Predictions of a model fitted to DFT for real and hypothetical materials

R-3m CdCN2(01-12) on Fd-3m Si(111) | ML-r2SCAN+rVV10 with HSE06 band edges | valence band discontinuity ΔEv (positive if higher in CdCN2) -1.47 eV
trigonal Se(10-10)/orthorhombic Sb2S3(101) heterointerface | ML-r2SCAN+rVV10 with HSE06 band edges | valence band discontinuity ΔEv (positive if higher in Se) 0.61 eV
F-43m GaSb(110) on P63/mmc SrAgP(10-14), fit 2 | ML-r2SCAN+rVV10 with HSE06 band edges | valence band discontinuity ΔEv (positive if higher in GaSb) -0.18 eV
orthorhombic PdS2(001)/wurtz-stannite Cu2HgSiS4(010) heterointerface | ML-r2SCAN+rVV10 with HSE06 band edges | valence band discontinuity ΔEv (positive if higher in PdS2) 0.53 eV